Surrogate-model predictions for possibly hypothetical materials:

[ML-r2SCAN meta-GGA] TaRhMnO6 (P42nm), T = 300 K: isotopically pure lattice thermal conductivity = 14.9 W/(m K)
[ML-r2SCAN meta-GGA] Mn10Ge3Ir2Rh9 (I4/mmm): shear modulus = 89 GPa
[ML-r2SCAN meta-GGA] ZnAgAl (I4mm), (001)-oriented surface: surface energy = 0.89 J/m²
[ML-r²SCAN+rVV10 with HSE06 band edges] film of hexagonal La10Si8O3(10-10) on hexagonal perovskite Ba5Nb4O15(0001) (remark: this method failed a lab check): electron barrier = 0.38 eV